C₃₃H₂₀ (space group I4̄) by ML-r2SCAN+rVV10 => Young's modulus 15.0 GPa
Ta₄NbMg₅ (space group Cm) by ML-r²SCAN => Young's modulus 119 GPa
Ag₃Al₃C (space group Fd3̄m) by ML-r²SCAN => Young's modulus 143 GPa
Sc₄In₇Ni₂Ge₂Au (space group P31m) by ML-r²SCAN => Young's modulus 105 GPa
Mg₄SnO₅ (space group C2/m) by ML-r²SCAN => Young's modulus 203 GPa
La2AsTe (space group R-3m) by ML-r2SCAN+rVV10 => Young's modulus 93 GPa
F2Ag4Au3 (space group C2/m) by ML-r²SCAN => Young's modulus 60 GPa
Th₃Bi₂C₂ (space group C2/m) by ML-r²SCAN => Young's modulus 76 GPa
PdIrSb (space group Pnma) by ML-r2SCAN+rVV10 => Young's modulus 119 GPa
BePdO3 (space group R3c) by ML-r²SCAN => Young's modulus 286 GPa
P3Al (space group Imm2) by ML-r²SCAN => Young's modulus 119 GPa
Ni2AlAg (space group P4/mmm) by ML-r²SCAN => Young's modulus 173 GPa